ML-DFT (r2SCAN) gives Ra3(AsO4)2 (space group P-3m1) (remark: without LO-TO splitting) a highest optical phonon frequency at Γ of 860 cm⁻¹.
ML-r2SCANh gives Li2Zr4O9 (space group C2/m, No. 12) (remark: without LO-TO splitting) a highest optical phonon frequency at Γ of 842 cm⁻¹.
ML-r2SCAN+rVV10 gives KTlPdBr4 (space group Pmmm, No. 47) (remark: without LO-TO splitting) a highest optical phonon frequency at Γ of 258 cm⁻¹.
ML-r2SCAN+rVV10 gives CaPt3S4 (space group Pm-3n) (remark: without LO-TO splitting) a highest optical phonon frequency at Γ of 408 cm⁻¹.
ML-DFT-PBEsol predicts that Mg2ZnBi6O12 (space group Cmmm, No. 65) (remark: without LO-TO splitting) has a highest optical phonon frequency at Γ of 639 cm⁻¹.
ML-DFT (r2SCAN) predicts that HfFeRhGa (space group F-43m, No. 216) (remark: without LO-TO splitting) has a highest optical phonon frequency at Γ of 228 cm⁻¹.
ML-HSEsol predicts that Cs2Y10UAs4Se12 (space group Cc) (remark: without LO-TO splitting) has a highest optical phonon frequency at Γ of 245 cm⁻¹.
ML-r2SCAN+U gives Ca2FeScO5 (space group Pmc2_1, No. 26) (remark: without LO-TO splitting) a highest optical phonon frequency at Γ of 712 cm⁻¹.